{"formula": "CuNbF8", "sg": "P21/c", "case": "neutral Nb vacancy, at the Nb-rich extreme", "xc": "ML-r2SCAN+rVV10", "defect formation energy [eV]": 16.07}